Q: What does ML-r2SCAN give for Hf6RhSc2 in P-62m, hexagonal?
A: The mean sound speed is 2.44 km/s.

Task: estimate the ML-r2SCAN result for Al4PtSc5 in P4/mmm, tetragonal.
Answer: mean sound speed 3.41 km/s

Task: estimate the ML-r2SCAN result for CuIn4Pt in P4/mmm, tetragonal.
Answer: mean sound speed 2.15 km/s

Q: What does ML-r2SCAN give for Ge2La9Nb4Ni9 in I-42m, tetragonal?
A: The mean sound speed is 2.00 km/s.

Q: What does ML-r2SCAN give for Cu9LaNi3 in C2/m, monoclinic?
A: The mean sound speed is 2.67 km/s.

Task: estimate the ML-r2SCAN result for CaYZn2 in Cmcm.
Answer: mean sound speed 2.79 km/s

Q: What does ML-r2SCAN give for InMgNa6 in P4/mmm, tetragonal?
A: The mean sound speed is 2.10 km/s.

Q: What does ML-r2SCAN give for ZrSn in Cmcm?
A: The mean sound speed is 2.56 km/s.